This document contains no calculations or measurements, only machine-learned estimates of what each named method would give. Some random noise has been added.

The ML-estimated DFT-HSE06 result for the association energy (energy released on pairing, with all species neutral) of the Be_Mo substitutional defect next to As at a site normally held by Se in monolayer MoSe₂ is 1.3 eV.
ML-estimated DFT-r2SCAN puts the segregation energy (dopant energy at the best interface site minus that inside the semiconductor) for the Ag interstitial at the interface of TiCu₂Al on Si(111) (remark: an idealized interface) at -1.7 eV.
For reference, the ML-estimated DFT-HSE06 E_bind (energy cost of separating the pair) for neutral pair from neutral constituents for a C atom occupying a B lattice site next to interstitial Na (C_B–Na_i) in hexagonal boron nitride is 1.9 eV.
The ML-estimated DFT-r2SCAN result for the interfacial segregation energy of an interface between Mo₈P₅ and Ge(001) containing the S_i defect (remark: an idealized interface) is -3.3 eV.
For the total cluster binding energy of the vacancy-dopant cluster Si2BV in diamond-cubic Ge (Fd-3m) (remark: all defects neutral), ML-estimated DFT-HSE06 yields -0.4 eV.
Modelling a vacancy of As next to interstitial Na in cubic BAs (F-43m) with ML-estimated DFT-HSE06, one finds that the binding energy (positive if they attract) (between neutral defects) is about 4.0 eV.
For a system consisting of the N_i defect at the junction of BaGe and Si(001) (remark: an idealized interface), the ML-estimated DFT-r2SCAN segregation energy (final minus initial energy as the dopant leaves the semiconductor interior for the best interface site) is -2.75 eV.
For a system consisting of Cr on Zn's site next to F on Se's site in zinc-blende ZnSe (F-43m), the ML-estimated DFT-HSE06 E_bind for neutral pair from neutral constituents (positive = bound) is 0.8 eV.
Within ML-estimated DFT-HSE06, the E_bind (positive if bound) for neutral pair from neutral constituents for the W-Fe pair (W_Hf–Fe_Hf) in m-HfO2 comes to 2.3 eV.
For a system consisting of interstitial Fe next to interstitial Hf in wurtzite GaN (P63mc), the ML-estimated DFT-HSE06 complex binding energy (neutral defects, positive means attraction) is 1.3 eV.
Modelling the F_O-Zr_Hf complex in m-HfO₂ with ML-estimated DFT-HSE06, one finds that the E_bind (isolated defects minus complex) for neutral pair from neutral constituents is 1.47 eV.
For a substitutional silver impurity neighboring a substitutional molybdenum impurity in Si-I, ML-estimated DFT-HSE06 gives the binding energy Eb for neutral pair from neutral constituents (isolated defects minus complex) as 0.5 eV.
The entry for a substitutional Bi atom at the interface between Sc and Si(001) (remark: an idealized interface) records the ML-estimated DFT-r2SCAN segregation energy (negative when the best interface site is more stable than a site inside the semiconductor) as -1.5 eV.
This section concerns the (Ru$_{\mathrm{Be}}$ + Nb$_{\mathrm{i}}$) complex in bromellite (beryllium monoxide), whose binding energy E$_b$ for neutral defects (> 0 is attractive) in ML-estimated DFT-HSE06 is about 4.1 eV.
ML-estimated r2SCAN+rVV10 relaxed work of separation for LaGaO₃(120) (orthorhombic perovskite type) covered first with 12.8 B atoms per square nanometre and then with In(101) (remark: this method failed a lab check: a work of adhesion's change between two substrates): about 0.9 J m-2.
Evaluating the binding energy Eb (neutral pair from neutral constituents, > 0 is attractive) for a N interstitial defect adjacent to a C atom occupying an O lattice site in rutile GeO2 (P42/mnm) with ML-estimated DFT-HSE06 gives 3.9 eV.
When a complex of one vacancy and two Ga on adjoining lattice sites in diamond cubic silicon (Fd-3m, cubic) is treated with ML-estimated DFT-HSE06, the overall cluster binding energy (all species neutral, positive when more stable than the fully separated parts) is 2.9 eV.
The interfacial work of separation (both surfaces relaxed, impurity retained by the one that binds it more strongly) for RuAl(110) on YF₃(111) (β-YF3 type) with N at an areal density of 9.2 nm^-2 trapped beneath the film (remark: this method failed a lab check: a work of adhesion's change between two substrates), according to ML-estimated r2SCAN+rVV10, is 0.8 J m-2.
